Properties predicted by machine learning for possibly hypothetical materials (not first-principles results).

With ML-r²SCAN+rVV10 with HSE06 band edges, we obtain for the RbNdO$_2$(0001)/monoclinic ZrO$_2$(11$\bar{1}$) interface (remark: 4f levels left out) a valence-band offset (RbNdO$_2$ minus ZrO$_2$) of 4.3 eV.
Calculations on ScZn$_4$SbSe$_3$S$_3$ (C2/m) with ML-HSE06 yield an estimated band-gap energy of 1.6 eV.
Calculations on a (112)-oriented surface of Th$_3$Al$_{12}$Fe$_4$Pd$_2$Rh (P4/nmm) with ML-r2SCAN yield an electron work function of 4.0 eV.
With ML-HSE06, we obtain for the calcium magnesium phosphide Ca$_6$Mg$_2$P (Fm$\bar{3}$m) an estimated band-gap energy of 0.0 eV.
With an ML model of the study of adsorption in HSE06 (starting from r²SCAN's structures), we obtain for the (11-20) surface of CoFe6Pt6 (R-3m) a HSE06 adsorption energy of OH of -0.6 eV.
Calculations on a (010)-oriented surface of V$_3$O$_7$F (Cm) with ML-r2SCAN yield a surface formation energy of 0.5 J m⁻².
With ML-PBEsol, we obtain for a (001)-oriented surface of SrB$_2$N$_2$ (P4/mbm) a surface formation energy of 0.9 J m⁻².
With ML-r²SCAN+rVV10 with HSE06 band edges, we obtain for a film of Pt(111) on AlSb(110) (remark: this method failed a lab check) an electron injection barrier of 0.9 eV.
Calculations on Eu$_2$MnSi$_2$S$_7$ (P$\bar{4}$2$_1$m) with ML-PBEsol+U yield an ε(0) of 10.
Calculations on a (001)-oriented surface of Li$_4$PtGeO$_6$ (C2) with ML-r2SCAN yield an IP of 3.6 eV.
Calculations on Cs$_3$SbO$_3$ (Cmcm) with ML-r2SCAN yield an electron effective mass of 1.8 m0.
Calculations on intermetallic HfCu$_2$Al$_8$ (Immm) with ML-r2SCAN yield a shear modulus μ of 59 GPa.
With ML-r²SCAN+rVV10 with HSE06 band edges, we obtain for the Bi$_2$Se$_3$O$_{10}$(100)/Sb$_2$Te$_3$(0001) interface, lattice match 2 a valence-band offset (Bi$_2$Se$_3$O$_{10}$ minus Sb$_2$Te$_3$) of -4.0 eV.
With ML-r²SCAN+rVV10, we obtain for ScAg2Sn (Fm-3m) an estimated band-gap energy of 0.0 eV.
Calculations on a substitutional silicon impurity at the magnesium site (Si$_\text{Mg}$) in magnesium nickel oxide Mg$_2$NiO$_3$ (P$\bar{6}$2m) (in the growth regime where the defect forms most readily) with ML-r²SCAN with HSE06 band edges (remark: further charges may be stable) yield a midgap formation energy of 2.3 eV.
With ML-r2SCAN, we obtain for the strontium beryllium aluminum oxide SrBe$_6$Al$_2$O$_{10}$ (P4/n) a high-frequency dielectric constant ε$_∞$ of 3.0.
Calculations on zinc on the strontium site (Zn$_\text{Sr}$) in strontium zinc aluminum sulfide SrZnAl$_2$S$_5$ (P2$_1$2$_1$2$_1$) (in the growth regime where the defect forms most readily) with ML-r²SCAN with HSE06 band edges (remark: further charges may be stable) yield a midgap formation energy of 1.1 eV.
With ML-r²SCAN+rVV10, we obtain for glassy Sb$_{47}$Se$_{27}$Te$_{16}$As$_{10}$ (remark: a learned potential made the glass) a mass density ρ$_m$ of 5.6 g/cc.
With ML-r²SCAN, quasi-harmonic to first order, we obtain for Al$_4$Ga$_4$SbAs$_7$ (P$\bar{4}$3m) an α$_V$/3 at room temperature (r2SCAN) of 6 ppm/°C.
Calculations on amorphous As87Y13 oxynitride with 17% N with an ML model of a learned potential yield a ρ$_{mass}$ of 4.1 g/cc.
With ML-r2SCAN, we obtain for K$_3$(CO$_3$)F (R$\bar{3}$c) (remark: without LO-TO splitting) a maximum zone-center phonon frequency (no LO-TO splitting) of 1395 cm-1.
With ML-r²SCAN+rVV10 with HSE06 band edges, we obtain for the LaYO$_3$(001)/GdAlO$_3$(001) interface (remark: 4f levels left out) a valence-band offset (LaYO$_3$ minus GdAlO$_3$) of 0.3 eV.
With ML-r2SCAN, we obtain for Ag$_2$Al$_2$BrSe$_3$ (C2) (remark: without LO-TO splitting) a maximum zone-center phonon frequency (no LO-TO splitting) of 390 cm-1.
With ML-HSE06, we obtain for CaNiPtO4 (Imma) a high-frequency dielectric constant ε$_∞$ of 4.5.